ML estimates for known or invented materials (not first-principles results):

We ran ML-r²SCAN on amorphous Ta₀.₅₃W₀.₄₇ alloy (remark: a learned potential made the glass) and found that its formation energy is 0.25 eV/atom.
When amorphous yttrium silicon oxynitride (Y₀.₆₃Si₀.₃₇O₀.₇₉N₀.₅₉₆) is calculated with ML-r2SCAN+rVV10 (remark: a learned potential made the glass), the formation energy is -2.69 eV/atom.
When a-LuLaOx (Lu:La = 69:31) is calculated with ML-r2SCAN+rVV10 (remark: a learned potential made the glass), the formation energy is -3.70 eV/atom.
When amorphous Co₀.₈₁Hf₀.₁₆Al₀.₀₃ alloy is calculated with ML-r²SCAN (remark: a learned potential made the glass), the formation energy is -0.05 eV/atom.